Th3Si2 [P4/mbm] by ML-HSE06 -> predicted bandgap 0.00 eV
Be₂GeON₂ [I4̄m2], interstitial germanium diffusion, ion charge: 2, path: the easiest by ML-r²SCAN on a learned potential's paths -> migration barrier 1.08 eV
ordered In₀.₂Al₀.₈N [I4̄] by ML-HSE06 -> predicted bandgap 4.03 eV
monolayer arsenene/Mo (111) by ML-r²SCAN+rVV10 -> unrelaxed separation energy per unit area 4.41 J m-2
Tb₂Ni₂SnPoPd [P4/mbm] by ML-r2SCAN -> compression modulus 98 GPa
W₂TiSi₃ [Cmcm] by ML-r²SCAN+D4 -> shear modulus G 142 GPa
NaPd3Hf2 [Imm2] by ML-r2SCAN -> formation enthalpy -0.56 eV per atom
Al₄PbBaO₈ [Pmn2₁] by ML-PBE0 -> static εr 12.8
cuprite Cu₂O (110)/hexagonal CrSi₂ (101̄0) interface by ML-r²SCAN+rVV10 (remark: this method failed a lab check) -> work of separation W_sep 3.17 J m-2
WPb₃Ti₂ZrO₁₂ [Imm2] by ML-r²SCAN+rVV10 -> formation enthalpy -2.61 eV per atom
Zn₄Au₄Na₅ [I4/m] by ML-r2SCAN -> formation enthalpy -0.27 eV per atom
amorphous Sb75Sr25 oxide by an ML model of a learned potential -> density 4.48 g cm⁻³